Learned estimates of DFT results for known or invented materials (not calculations).

Compound	Symmetry	Theory	Estimated band-gap energy [eV]
Zr5Cu5Te4Se6	P2/c	ML-HSE	0.0
orthorhombic Ce2Ge3SeO12	Pnma	ML-HSE	3.0
monoclinic NaLi2Ac3SbH3I14	Cc	ML-HSE	2.8
trigonal Ba2Fe5Ru4O18	P-31m	ML-HSE	0.9
monoclinic Sr3La2Y3Np4Se12	P2/m	ML-HSE	0.0
triclinic LiTlYBr5	P-1	ML-HSE	4.6
Pt(SO4)2	C2/m	ML-HSE	3.4
cubic Pb2Cu2O7	Fd-3m	ML-HSE	1.0